Surrogate-model predictions

According to ML-estimated HSE06, the aluminum-chlorine pair (Al_Si–Cl_Si) in diamond cubic Si (Fd3̄m) (remark: shallow levels aren't counted) has a charge-state transition level (2+/+) referenced to the VBM of 0.57 eV.
According to estimated HSE06, the boron-fluorine pair (B_Si–F_C) in 4H-SiC (remark: shallow levels aren't counted) has a charge-state transition level (2+/+) referenced to the VBM of 1.81 eV.
At the ML-predicted HSE06 level, the chlorine-yttrium pair (Cl_O–Y_Mg) in periclase (MgO) (remark: shallow levels aren't counted) shows a charge-state transition level (2+/+) referenced to the VBM of 5.8 eV.
According to ML-estimated HSE06, the vacancy-manganese pair (V_Y–Mnᵢ) in bixbyite Y₂O₃ (remark: shallow levels aren't counted) has an acceptor ionization energy (0/-) of 2.74 eV.